Output of a DFT surrogate for possibly hypothetical materials.

With ML-r²SCAN, we obtain for a (001)-oriented surface of Rb₂WO₆S in #62 an ionization potential of 5.5 eV.

With ML-r²SCAN+rVV10, we obtain for amorphous Ir49Si34Ba17 oxide (remark: a learned potential made the glass) a ΔEf of -2.3 eV atom⁻¹.

With ML-r²SCAN+rVV10 with HSE06 band edges, we obtain for the hexagonal MoP (101̄1)/cubic ErNiSb (110) interface (remark: this method failed a lab check; 4f levels left out) an electron barrier height of 0.2 eV.

Calculations on HgS₂O₇ in #4 with ML-r²SCAN yield a bulk modulus K of 24 GPa.

Calculations on glassy hafnium tantalum barium oxide (Ta/(Hf+Ta+Ba) = 0.4, Ba/(Hf+Ta+Ba) = 0.06) with ML-r²SCAN+rVV10 (remark: a learned potential made the glass) yield a ΔEf of -3.4 eV atom⁻¹.

With ML-r²SCAN, we obtain for a (001)-oriented surface of Ca₃GeS₂ in #71 a work function Φ of 2.4 eV.

With ML-r²SCAN, we obtain for Cu2MnGeTe2Se2 in C2 an estimated band-gap energy of 0.4 eV.

With ML-HSE, we obtain for OsSr₂H₆ in #225 an estimated band-gap energy of 3.8 eV.

With ML-r²SCAN, we obtain for the Pt–InAlAs₂ (001) interface an interface energy E_int of -1.1 J/m².

Calculations on monoclinic NbSb₂ (001) grown on monoclinic InGa₃N₄ (010) [wurtzite (11-20)] with ML-r²SCAN+rVV10 (remark: this method failed a lab check) yield a W_sep of 2.4 J/m².

Calculations on rubidium hexafluorotitanate in #136 with ML-r²SCAN0 (remark: without LO-TO splitting) yield a highest-frequency Γ mode without LO–TO splitting of 666 cm⁻¹.

Calculations on melt-quenched amorphous Co-Zr-Hf (12 at.% Zr and 4 at.% Hf, balance Co) with ML-r²SCAN (remark: a learned potential made the glass) yield a ΔEf of 0.0 eV atom⁻¹.